Formula  Space group  Case  Theory  Remark  Result
intermetallic Ti2MnAu  Ama2, orthorhombic  -  ML-DFT-r2SCAN  -  ΔE_f -0.30 eV per atom
CaCl2(100) [Pnnm] grown on TaBO4(110) [I41/amd]  -  -  ML-r2SCAN+rVV10  this method failed a lab check  work per unit area to separate the interface into two free surfaces 0.72 J/m²
Ti6Cr6Ge3BSb2  P-6  -  ML-DFT-PBEsol  -  ΔE_f -0.36 eV per atom
Ca3Ti9ZnCu3Ag20  C2221  -  ML-DFT-r2SCAN  -  unscreened plasma frequency 2.29 eV
Mo2TiSiN  P4/mmm, tetragonal  -  ML-DFT-r2SCAN  -  B_0 255 GPa
NiV2O6 (nickel metavanadate)  Pbcn, orthorhombic  -  ML-r2SCAN+U, with HSE06's ε∞  -  static dielectric constant κ 23.8
H in the Cu matrix (T = 500 K)  -  -  ML-DFT-r2SCAN  -  free energy of grain boundary segregation -0.22 eV
Hf22Zr14Te35Se29 glass  -  -  ML-r2SCAN+rVV10  a learned potential made the glass  density ρ 7.11 g cm⁻³
BiSbO3  Pna21  -  ML-DFT-r2SCAN  -  shear modulus G 18.2 GPa
NbAsO4(1 1 0) surface  Pna21, orthorhombic  -  ML-r2SCAN+rVV10  -  E_surf 0.79 J/m²
AmTa8Bi7O32 (americium tantalum bismuth oxide)  Pccn, orthorhombic  -  ML-DFT-HSE06  -  predicted band gap 2.83 eV
Mo46IrO17 (molybdenum iridium oxide)  P3m1, trigonal  -  ML-DFT-PBEsol  -  predicted band gap 0.00 eV
intermetallic Fe5Co2Pt4Au5  P4mm, tetragonal  -  ML-DFT-r2SCAN  -  unscreened plasma frequency 5.70 eV
Al4GaGe (aluminum gallium germanide)  Pnma, orthorhombic  (1 1 1) facet  ML-DFT-r2SCAN  -  work function Φ 4.12 eV
Ba6V7O16  I-43d  -  ML-DFT-r2SCAN  -  mean linear CTE at 300 K 8.1 ppm/°C
ZnSe/In0.5625Al0.4375P on Zn0.75Cd0.25Se(001)  -  -  ML-HSE06 with spin–orbit coupling  this method failed a lab check  conduction-band offset (In0.5625Al0.4375P minus ZnSe) 0.18 eV